Estimates, from a fitted model

Columns: ML-estimated atomic volume Ω [Å³]; ML-estimated nanoindentation hardness [HV]; ML-estimated Debye temperature [K]
Br3DyH4O11 is 13.11 193 270
C3CsLi5N4O3S (P2_1/c) is 14.20 221 320
Ga2Na8Sb is 28.5 130 230
NiSn3Sr2 is 27.5 290 220
Rh3Sb4Y3 is 21.3 549 280
Li2S4SiZn is 19.34 306 370
DyTa2F13 is 14.49 264 240
C2N3Na3O5SeZn2 is 15.32 163 300
LaBr0.25Cl0.75O is 19.67 278 300
Al4EuO12Sc3 is 9.89 1514 710
BaH2KO5P is 13.43 216 320
CrF6KMg is 13.59 402 440
Ho3O8Re is 12.37 925 390
Cs4O3Se4V2 is 30.7 167 140
Mg0.8Cd0.2Er2Se4 (Fd-3m) is 26.9 281 210
I19Pr3Sr6 is 41.2 72 130
SrHf(NdO3)2 is 14.67 820 410
Ba13MnS8Se10Te is 31.1 203 190
CaCs3HO8P2 is 16.83 296 280
CNbPbV is 15.08 401 290
CdH4C3SBrO3 is 13.34 153 220
Br30Rb2SbW2 is 34.0 68 110
KLa2Cl7 is 27.5 88 230
AlHO10RbV3 is 13.85 510 400
Na1.95Zn0.05O is 14.31 220 480
As2Ca2O8Sr is 13.23 436 420
HgPt2 is 16.62 261 190
VSnHO3 is 12.71 471 320
Fe3KSn3 is 21.1 337 240
Ho2O5S2Ti2 is 14.72 712 410
V0.94Te0.06Ir is 14.05 748 360
KEuGe0.75Si0.25S4 is 25.2 206 210